## Pnma SrCaGe(001)/F-43m GaAs(111)B heterojunction
ML-r2SCAN+rVV10 with HSE06 band edges results
valence band offset Ev(SrCaGe) − Ev(GaAs): 0.2 eV

## triclinic BeAl₄SnHgGeP₈ in P-1
ML-r²SCAN results
conduction-band effective mass: 0.5 m0

## cubic YGdAl₄ in F-43m
ML-r²SCAN results
ΔHf: -0.5 eV/atom

## Au (gold), isolated Zn solute atom
ML-r²SCAN results
heat of solution ΔH_sol from the pure element: -0.5 eV

## rhombohedral Tl₆TeO₆(01-12) in R-3, from the bulk band edges
ML-HSE06 results
ionization potential (IP): 5.1 eV

## monoclinic Na₃YBi₂Te₆ in C2/m, neutral bismuth vacancy (V_Bi), Bi-rich limit
ML-r²SCAN results
E_f: 3.1 eV

## CaMg₂/ZnO(0001) Schottky contact
ML-r2SCAN with HSE06 band edges results
remark: this method failed a lab check
Schottky barrier height for electrons: -0.2 eV

## film of I4/mcm TlInSe₂(100) on R-3m PdCoO₂(01-12)
ML-r2SCAN+rVV10 results
remark: this method failed a lab check
work per unit area to separate the interface into two free surfaces: 0.7 J/m2

## triclinic Gd₁₇Mn₆MoO₃₆ in P1
ML-HSE06 results
predicted band gap: 1.9 eV

## bilayer Ta2AgS4
ML-r2SCAN+rVV10 results
remark: this method failed a lab check
energy per unit area required to separate the layers: 0.40 J/m2

## orthorhombic Na₂AuSb in Cmcm
ML-r2SCAN+rVV10 results
directionally averaged lattice thermal conductivity κl at room temperature for a monoisotopic composition (Peierls–Boltzmann equation, r2SCAN): 1.0 W/mK

## rhombohedral Sr₃Pd₈Bi in R3m
ML-r²SCAN results
plasma frequency: 2.6 eV

## junction between GaN and Mg₀.₂₅Cd₀.₀₆₂₅Zn₀.₆₈₇₅O on In₀.₁₂₅Al₀.₈₇₅N(0001)
ML-HSE06 + SOC results
remark: this method failed a lab check
conduction band offset Ec(Mg₀.₂₅Cd₀.₀₆₂₅Zn₀.₆₈₇₅O) − Ec(GaN): -0.2 eV

## cubic TiCoSb (titanium cobalt antimonide) in F-43m, nitrogen dopant on an antimony site (N_Sb)
ML-r2SCAN with HSE06 band edges results
remark: further charges may be stable
(0/-1) acceptor level above the valence band: 0.8 eV

## film of Cmcm TiSi₂(010) on R-3c Al₂O₃(01-12), fit 2
ML-r2SCAN+rVV10 results
remark: this method failed a lab check
work per unit area to separate the interface into two free surfaces: 1.6 J/m2

## amorphous Fe45Co34B5P16
ML-r²SCAN results
remark: a learned potential made the glass; the modulus is about 15% above a fully relaxed glass's
Young's modulus (Y): 157 GPa

## BaMg2 in Fd-3m
ML-r2SCAN, from the Fermi surface results
average plasma frequency ωp: 3.6 eV

## Ge2AsS4 in C2/m, (51-1) surface
ML-r2SCAN+rVV10 results
electron work function: 5.1 eV

## VNi₃/H-terminated diamond(100) Schottky contact
ML-r2SCAN with HSE06 band edges results
remark: this method failed a lab check
Schottky barrier height for electrons: 4.8 eV

## orthorhombic Si₅Se₈ in Pmma
ML-r2SCAN+rVV10 results
ΔHf: -0.3 eV/atom

## triclinic Cs₄LiPaPbF₁₄ in P1
ML-HSE06 results
ion-clamped dielectric constant: 2.2

## a-HfO₂ with a Lu₃Zr overlayer
ML-r²SCAN results
remark: a learned potential made the glass; this method failed a lab check
effective work function (EWF): 3.3 eV

## junction between KNbO₃ and NaTa₀.₅Sb₀.₅O₃ on KTaO₃(001)
an ML model of a dielectric-dependent hybrid + SOC results
remark: this method failed a lab check
valence band offset Ev(KNbO₃) − Ev(NaTa₀.₅Sb₀.₅O₃): 0.5 eV

## film of Pm-3m KMgF₃(100) on P2₁/c TaON(11-1)
ML-r2SCAN+rVV10 results
remark: this method failed a lab check
work per unit area to separate the interface into two free surfaces: 0.9 J/m2